ML-r²SCAN gives Y7Ti4VGa8Si7 (#164) a rigidity modulus of 67 GPa.